Machine-learning estimates for materials that may not exist:

ML-r2SCAN+rVV10 gives orthorhombic NOTe2Y3 [#62] a cohesive energy including spin-orbit coupling of 5.89 eV atom⁻¹.
ML-r2SCAN predicts that ZrS [Cmcm] has a cohesive energy including spin-orbit coupling of 6.00 eV atom⁻¹.